ML estimates for real and hypothetical materials (not first-principles results)

Compound  Symmetry  Method  Atomization energy per atom [eV atom⁻¹]
Pb6H16Cl2N12O  Cmc2_1, No. 36  ML-r2SCAN+rVV10  3.55